Machine-learning estimates, not calculations

hexagonal WB2(0001)/tetragonal Ta3B2(111) junction | ML-r²SCAN+rVV10 | work of separation W_sep 5.66 J m-2